{"formula": "monoclinic Sc₃LuO₆", "sg": "Cc", "xc": "ML-HSE06", "predicted band gap [eV]": 5.62}
{"formula": "orthorhombic La₆Ca₂SrO₁₂", "sg": "Pbam", "xc": "ML-r2SCAN", "remark": "without LO-TO splitting", "highest phonon wavenumber at q = 0 (without LO–TO splitting) [cm^-1]": 571}
{"formula": "monoclinic Ga₄Se₃S", "sg": "P2₁/m", "case": "absolute temperature 300 K", "xc": "ML-r2SCAN", "isotopically pure lattice thermal conductivity [W/(m K)]": 12.2}
{"formula": "(012) orthorhombic ScBa₃P₃ surface", "sg": "Pnma", "case": "from the bulk band edges", "xc": "ML-r2SCAN", "ionization potential [eV]": 2.87}
{"formula": "amorphous As57Al33Sr10 oxynitride with 30% N", "xc": "ML-r2SCAN", "remark": "a learned potential made the glass", "predicted band gap including tail states [eV]": 2.79}
{"formula": "(401̄) monoclinic InAs₂Te₄ surface", "sg": "C2/m", "xc": "ML-r2SCAN+rVV10", "specific surface energy [J m⁻²]": 0.26}
{"formula": "monoclinic PuNaK₂Br₆", "sg": "P2₁/c", "xc": "ML-HSE06", "ε_inf": 2.80}
{"formula": "Mg₀.₃₇₅Cd₀.₀₆₂₅Zn₀.₅₆₂₅O/In₀.₁₂₅Al₀.₅Ga₀.₃₇₅N heterostructure grown on ZnO(101̄0)", "xc": "ML-HSE06 + spin-orbit coupling", "remark": "this method failed a lab check", "hole barrier from Mg₀.₃₇₅Cd₀.₀₆₂₅Zn₀.₅₆₂₅O into In₀.₁₂₅Al₀.₅Ga₀.₃₇₅N [eV]": -0.11}